According to ML-r²SCAN+rVV10, Ta4Cd3Ge6Te9S6 (space group Cmc21, no. 36) has an electron effective mass along [001] of 1.14 m_e. At the ML-r²SCAN level, EuBrF (space group P4/nmm, no. 129) shows an electron effective mass along [001] of 0.94 m_e. At the ML-r²SCAN level, Na2Mg2(SO4)3 (space group Pbcn) shows an electron effective mass along [001] of 0.54 m_e. At the ML-r²SCAN level, ZnUO4 (space group Cmmm, no. 65) shows an electron effective mass along [001] of 5.1 m_e. According to ML-r²SCAN+rVV10, BaZrSe3 (space group Pnma, no. 62) has an electron effective mass along [001] of 0.97 m_e. According to ML-r²SCAN+rVV10, TlICl4 (space group Fddd) has an electron effective mass along [001] of 0.71 m_e. At the ML-r²SCAN+rVV10 level, ZnICl (space group Cmmm, no. 65) shows an electron effective mass along [001] of 0.38 m_e. According to ML-r²SCAN, TlS(SH) (space group Pmn21, no. 31) has an electron effective mass along [001] of 0.269 m_e. According to ML-r²SCAN, Pr3InO6 (space group Cmc21) has an electron effective mass along [001] of 0.49 m_e. At the ML-r²SCAN level, CsNaAuH3 (space group P63/mmc, no. 194) shows an electron effective mass along [001] of 0.53 m_e. At the ML-r²SCAN level, RbNaCr2O4 (space group P-1) shows an electron effective mass along [001] of 2.26 m_e. At the ML-r²SCAN level, Rb3Bi(AsO4)2 (space group P-3m1, no. 164) shows an electron effective mass along [001] of 0.63 m_e. According to ML-r²SCAN+rVV10, Na2Mg3Np2In2S10 (space group P21, no. 4) has an electron effective mass along [001] of 3.2 m_e. At the ML-r²SCAN+U level, CuSO3 (space group Pnma, no. 62) shows an electron effective mass along [001] of 5.4 m_e. At the ML-r²SCAN+rVV10 level, K2S2 (space group P-62m, no. 189) shows an electron effective mass along [001] of 0.214 m_e. At the ML-r²SCAN+rVV10 level, NaLiSe (space group P4/nmm, no. 129) shows an electron effective mass along [001] of 0.246 m_e.